The following values are all machine-learning estimates of the named functional's results, rather than calculations or measurements. Some random noise has been added.

The short answer is that the ML-estimated DFT-r2SCAN interfacial dopant segregation energy for sulfur on the Si sublattice at the interface of PdGe (MnP type) on Si(111) (remark: an idealized interface) is about -1.56 eV.
If you need the relaxed separation work (lower of the values for leaving the impurity on the film or on the substrate) for PtCoO<sub>2</sub>(11-20) coated with Tl(0001), with 1.2e15 oxygen atoms per square centimetre at the boundary (remark: this method has passed no lab check, and failed one on pairs that react), ML-estimated r²SCAN+rVV10 gives 1.2 J m⁻².
In the ML-estimated DFT-r2SCAN description of selenium on the Si sublattice at the buried interface of SrSi-covered SiGe(110) (remark: an idealized interface), the segregation energy (negative when the best interface site is more stable than a site inside the semiconductor) is -2.89 eV.
Estimated interfacial work of separation for the Cu(111)/MoO<sub>2</sub>(-101) boundary decorated with fluorine at an areal density of 12.3 nm^-2 (remark: this method has passed no lab check, and failed one on pairs that react) (ML-estimated r²SCAN+rVV10): about 2.3 J m⁻².
Q: What is the ML-estimated DFT-r2SCAN interfacial work of separation for Os(0001) in contact with ReB<sub>2</sub>(11-20) across an interface containing 6.7e14 atoms/cm² of manganese (remark: not checked against measurements)? A: 4.9 J m⁻².
Based on ML-estimated DFT-r2SCAN, the interfacial segregation energy (energy at the preferred interface site, taking the semiconductor interior as zero) for Cr<sub>3</sub>Si on SiGe(110) with the gallium-on-Si substitution at the interface (remark: an idealized interface) is estimated at -0.4 eV.
With the ML-estimated DFT-HSE06 functional, the binding energy (positive if they attract) (between neutral defects) for vanadium on Si's site next to interstitial Cu in diamond cubic Si (Fd-3m) works out to 1.1 eV.
For the Na_i defect at the interface between TaSi<sub>2</sub> (CrSi2 type) and Ge(110) (remark: an idealized interface), ML-estimated DFT-r2SCAN gives the interfacial segregation energy as -1.8 eV.
According to ML-estimated DFT-HSE06, the sequential binding energy (energy with which the preformed neutral cluster holds one further neutral interstitial) for an interstitial oxygen atom added to a vacancy whose nearest neighbours include one Se in Ge equals 1.61 eV.
The ML-estimated DFT-HSE06 data give the total complex binding energy (summed formation energies of the neutral constituents minus that of the neutral cluster) for the B2AsV complex in Ge as about 1.87 eV.
For the S_Si–O_i center in zincblende SiGe (ordered alloy), we find the ML-estimated DFT-HSE06 complex binding energy (energy cost of separating the pair) for neutral defects to be 0.9 eV.
If ML-estimated DFT-r2SCAN is used for an interstitial carbon atom where Ti<sub>2</sub>Ga<sub>3</sub> meets Ge(111) (remark: an idealized interface), the resulting interfacial dopant segregation energy is -3.0 eV.
For reference, the ML-estimated DFT-r2SCAN work of separation (relaxed, with the impurity staying on whichever surface gives the lower energy) for the In(101)/ZrC(001) interface after the addition of 10.9 chlorine atoms per square nanometre (remark: not checked against measurements) is about 0.2 J m⁻².
The dopant segregation energy (positive if the dopant prefers the semiconductor interior to every interface site) that ML-estimated DFT-r2SCAN assigns to magnesium on the Ge sublattice at the Lu<sub>3</sub>Si<sub>5</sub> (AlB2 type with ordered vacancies)/Ge(110) interface (remark: an idealized interface) is -1.4 eV.
As for Co (hcp) on Si(100) with substitutional phosphorus at the interface (remark: an idealized interface), the segregation energy per atom (most stable interface position minus a position inside the semiconductor) with ML-estimated DFT-r2SCAN comes out at -0.5 eV.
